- rhombohedral Zn3IO6 [R3, No. 146]: ML-r2SCANh static εr 17.7